GdSi2 on GaAs(110); ML-r2SCAN; specific interface energy γi: -0.3 J/m²
monoclinic HoSc₃O₆ (space group No. 11), V_{O} center; ML-HSE06 (remark: further charges may be stable; 4f levels left out); donor level (+1/0) above Ev: 4.0 eV
R-3c AlF3(01-12) on I4/mmm Sr3Ti2O7(001); ML-r2SCAN+rVV10 with HSE06 band edges; valence band step from Sr₃Ti₂O₇ to AlF₃: -6.9 eV
ZnMn3N2 (space group Pmm2), (001) surface; ML-PBEsol; E_surf: 1.3 J/m²
WAuB (space group Pnma), (001) surface; ML-r2SCAN; E_vac − EF: 4.8 eV
monoclinic Pt₂InBi₂ (space group No. 11); ML-r2SCAN; ωp: 4.3 eV
junction between Mg₀.₂₅Zn₀.₇₅Se and InP on a (001) InP substrate; ML-HSE06 with spin–orbit coupling (remark: this method failed a lab check); valence band step from InP to Zn₀.₇₅Mg₀.₂₅Se: -0.5 eV
orthorhombic Ti₂SnO₅ (space group No. 59), diffusion of interstitial O, ion charge: 1, path: the easiest; ML-r2SCAN on a learned potential's paths; migration energy barrier: 0.9 eV